Estimated by a model fitted to DFT

Crystal	Symmetry	Case	Method	Result
2H-WSe2	P63/mmc	Ga on W's site next to Mo on W's site	ML-HSE06	binding energy (positive if they attract) (Fermi level at mid-gap) -0.13 eV
rutile TiO2	P42/mnm	Ca on Ti's site next to a vacancy of O	ML-predicted HSE06	binding energy (positive if they attract) (Ca_Ti(-2) + v_O(+1) → Ca_Ti–v_O(-1)) 0.22 eV
cassiterite (tin dioxide)	-	(F_O–Na_Sn) defect complex	surrogate HSE06	binding energy (positive if they attract) (F_O(+1) + Na_Sn(0) → F_O–Na_Sn(+1)) 1.15 eV
monoclinic hafnia	-	(Re_Hf–O_i) defect complex	ML-estimated HSE06	binding energy (positive if they attract) (Re_Hf(+1) + O_i(0) → Re_Hf–O_i(+1)) 1.24 eV
C	Fd-3m	Cr on C's site next to interstitial H	ML-HSE06	binding energy (positive if they attract) (Cr_C(0) + H_i(0) → Cr_C–H_i(0)) 1.46 eV
alpha-gallium nitride	-	(B_Ga–Cl_i) defect complex	surrogate HSE06	binding energy (positive if they attract) (between neutral defects) 1.31 eV
wurtzite beryllium oxide	-	(Ga_O–Si_Be) defect complex	ML-HSE06	binding energy (positive if they attract) (Ga_O(-1) + Si_Be(+2) → Ga_O–Si_Be(+1)) 3.33 eV
rhombohedral LaAlO3	R-3c	Hf on La's site next to interstitial Fe	estimated HSE06	binding energy (positive if they attract) (Hf_La(+1) + Fe_i(+2) → Hf_La–Fe_i(+3)) 0.28 eV
bixbyite In2O3	Ia-3	As on O's site next to Ga on In's site	estimated HSE06	binding energy (positive if they attract) (between neutral defects) 0.77 eV
wurtzite aluminum nitride	-	(Re_Al–Re_Al) defect complex	ML-estimated HSE06	binding energy (positive if they attract) (Re_Al(0) + Re_Al(+1) → Re_Al–Re_Al(+1)) 0.91 eV
zinc-blende Si0.5Ge0.5	-	(B_Ge–N_i) defect complex, ordered alloy	estimated HSE06	binding energy (positive if they attract) (B_Ge(-1) + N_i(0) → B_Ge–N_i(-1)) 0.58 eV
hexagonal germania	-	(N_O–Mn_i) defect complex	estimated HSE06	binding energy (positive if they attract) (Fermi level at the host's own trapped hole's level) -1.61 eV
4H-silicon carbide	-	(Ga_Si–Sb_C) defect complex	ML-predicted HSE06	binding energy (positive if they attract) (Ga_Si(0) + Sb_C(+2) → Ga_Si–Sb_C(+2)) 1.16 eV
ordered Hf0.5Zr0.5O2	Pc	(As_Zr–P_Zr) defect complex, ordered alloy	surrogate HSE06	binding energy (positive if they attract) (As_Zr(-3) + P_Zr(-3) → As_Zr–P_Zr(-6)) -0.21 eV
alpha-aluminum oxide	R-3c	(C_O–Cu_i) defect complex	surrogate HSE06	binding energy (positive if they attract) (between neutral defects) 5.65 eV
wurtzite zinc oxide	-	(As_O–N_O) defect complex	surrogate HSE06	binding energy (positive if they attract) (As_O(+1) + N_O(+1) → As_O–N_O(+2)) 2.05 eV